Estimates, from a fitted model

# ML-estimated elastic modulus E [GPa]; ML-estimated enthalpy of formation [eV/atom]; ML-estimated Debye temperature θ_D [K]
TiC0.882Mo0.098 424, -0.92, 810
Fe9Gd3Mo4Ti 161, -0.10, 330
Fe2Se4Zn 51, -0.51, 230
Cu4Si [Pm-3m] 159, -0.07, 360
Nb3.15Ge0.85 211, -0.27, 320
Nb7Pd6 205, -0.30, 330
GaNi3P 173, -0.52, 350
Fe3.07Ge0.93N0.86 209, -0.13, 400
Sc0.9In0.1 89, -0.28, 330
Lu2NbO8Ta 185, -3.48, 400
YNi2.05Cu1.95B 176, -0.36, 400
H4O3Pd [P63/mmc, no. 194] 45.8, -0.93, 360
GaFe3O 233, -0.64, 450
Hf6N5Sn3W2 226, -1.13, 310
Nb0.82Ti0.18FeSb [F-43m, no. 216] 215, -0.36, 380
SiW2 [P-31m, no. 162] 338, -0.13, 390
AgCaS4V 45.2, -1.10, 250
RuSi2 274, -0.50, 600
Ca0.8Eu0.2B6 227, -0.46, 780
Nb3Ge0.7Mo0.3 231, -0.25, 340
Ba0.42Ni4Sb6.8Sn5.2 116, -0.26, 270
BaCa3Ge2 [Pmc21, no. 26] 50.1, -0.67, 260
NiSnV 152, -0.21, 340
AlN4SiTa6 323, -0.98, 390
Nd2SGe2 115, -1.38, 310
Ag10CaF16H13N3 26.6, -1.28, 210
manganese disilicide 291, -0.28, 730
AlH9N3P 21.3, -0.38, 350
Mg0.88Al0.12B2 264, -0.22, 1000
B5La2 226, -0.57, 550
Ti3Si0.94Sn0.06C2 333, -0.90, 770
AlB2Rh2 259, -0.56, 490